formula; symmetry; method; photon energy at which the direct absorption coefficient reaches 10 μm⁻¹ [eV]
Cs2Ba3I8; C2/m; ML-r2SCAN+rVV10 shifted to the HSE06 gap; 5.4
Ca2OSe; P4/nmm; ML-r2SCAN+rVV10 shifted to the HSE06 gap; 4.6
K2Cd3I8; C2/m, monoclinic; ML-r2SCAN+rVV10 shifted to the HSE06 gap; 4.3
Mg2TeS; R3m, rhombohedral; ML-r2SCAN+rVV10 shifted to the HSE06 gap; 4.6
Sc2(SeO4)3; Pbcn, orthorhombic; ML-r2SCAN shifted to the HSE06 gap; 6.6
MgBi2PdO6; P-1, triclinic; ML-r2SCAN shifted to the HSE06 gap; 2.9
MoP2S2; P3m1; ML-r2SCAN+rVV10 shifted to the HSE06 gap; 2.5
GeNiF4; Pmn2_1, orthorhombic; ML-r2SCAN+U shifted to the HSE06 gap; 5.6